Please note that all values here are machine-learned estimates of the indicated method's results, not actual calculations or measurements. Some random noise has been added.

For Pd(111) on ZrO2(110) (polar orthorhombic hafnia structure) with 8.1 atoms of N per square nanometre where the two meet (remark: not checked against measurements), we find the ML-estimated r2SCAN work of adhesion (energy per area to part the interface into relaxed surfaces, leaving the impurity where the energy is lower) to be about 0.3 J/m2.
In the case of the In(101)/Ti-ended Ti5Si3(0001) (Mn5Si3 structure) interface with C at an areal density of 6.3 nm^-2 (remark: not checked against measurements), the interfacial work of separation (both surfaces relaxed, impurity retained by the one that binds it more strongly) from ML-estimated r2SCAN is about 1.5 J/m2.
For the relaxed separation energy per unit area of the Ir(111)/V-ended aluminium diboride-type VB2(0001) boundary decorated with an amount of S equivalent to 0.67 ML (remark: this method has passed no lab check, and failed one on pairs that react), ML-estimated r2SCAN+rVV10 yields about 1.2 J/m².
ML-estimated r2SCAN work of adhesion (energy per area to part the interface into relaxed surfaces, leaving the impurity where the energy is lower) for Ga(010) deposited over 1.4e15 H atoms per square centimetre on rutile-type MgF2(100) (remark: not checked against measurements): about 0.0 J/m².
ML-estimated r2SCAN+rVV10 work of adhesion (energy per area to part the interface into relaxed surfaces, leaving the impurity where the energy is lower) for In(101) deposited over 0.50 ML of S on NaF(001) (rock salt structure) (remark: this method failed a lab check: a work of adhesion's change between two substrates): 0.3 J/m2.
Our ML-estimated r2SCAN estimate of the interfacial work of separation for the Rh(111)/β-gallia-type Ga2O3(100) interface after the addition of 7.6e14 atoms/cm² of Cr (remark: not checked against measurements) is about 1.6 J/m2.
With ML-estimated r2SCAN, the interfacial work of separation for a layer of Ca(001) on a substrate of B-ended ZrB2(0001) (aluminium diboride structure) with 2.9 atoms/nm² of C sandwiched between them (remark: not checked against measurements) is 2.8 J/m².
According to ML-estimated r2SCAN, the relaxed separation work (lower of the values for leaving the impurity on the film or on the substrate) for the Sr(111)/Ta-ended Ta2N(10-11) (ε-Fe2N structure) stack with 2.8e14 atoms/cm² of S between the layers (remark: not checked against measurements) equals about 1.8 J/m².
Within ML-estimated r2SCAN, the relaxed separation work (lower of the values for leaving the impurity on the film or on the substrate) for the Rh(111)-on-WO3(010) (monoclinic tungsten trioxide structure) interface carrying 2/3 ML of S (remark: not checked against measurements) comes to about 0.13 J/m2.
In the case of a layer of Sn(100) on a substrate of CaF2(111) (fluorite structure) with P at 1.33 monolayer coverage sandwiched between them (remark: not checked against measurements), the relaxed work of separation (cost per unit area of detaching the film, with the impurity on the more favourable face) from ML-estimated r2SCAN is 0.0 J/m2.
Our ML-estimated r2SCAN+rVV10 estimate of the relaxed interfacial work of separation for Au(001) bonded to TiN(001) (rock salt structure) with C at an areal density of 11.2 nm^-2 in between (remark: this method has passed no lab check, and failed one on pairs that react) is 0.4 J/m².
For the interfacial work of separation (both surfaces relaxed, impurity retained by the one that binds it more strongly) for Au(111) deposited over 4.3 atoms of H per square nanometre on NbSi2(11-21) (C40 structure) (remark: not checked against measurements), the ML-estimated r2SCAN value is about 1.8 J/m2.
In ML-estimated r2SCAN+rVV10, the separation energy per unit area (after relaxation, impurity kept on the side that minimizes the energy) associated with corundum-type Al2O3(0001) covered first with 5.1 atoms of B per square nanometre and then with Zn(0001) (remark: this method failed a lab check: a work of adhesion's change between two substrates) is about 0.9 J/m2.
The relaxed work of separation that ML-estimated r2SCAN+rVV10 assigns to Pd(111) bonded to RuO2(110) (rutile structure) with 0.92 ML of F in between (remark: this method has passed no lab check, and failed one on pairs that react) is about 1.49 J/m².
ML-estimated r2SCAN+rVV10 puts the interfacial work of separation for W(110) on HfC(001) (rock salt structure) with 5.8e14 atoms/cm² of H where the two meet (remark: this method has passed no lab check, and failed one on pairs that react) at about 2.68 J/m².
Entry for Sb(0001) deposited over O at 8.4 atoms per nm² on tugarinovite-type MoO2(010) (remark: this method has passed no lab check, and failed one on pairs that react): ML-estimated r2SCAN+rVV10 interfacial work of separation (both surfaces relaxed, impurity retained by the one that binds it more strongly) = about 0.66 J/m².
The entry for an overlayer of Sc(0001) on VB(111) (CrB structure) with S at a dose of 6.9e14 cm^-2 at the buried interface (remark: this method has passed no lab check, and failed one on pairs that react) records the ML-estimated r2SCAN+rVV10 work of adhesion (energy per area to part the interface into relaxed surfaces, leaving the impurity where the energy is lower) as about 3.7 J/m².
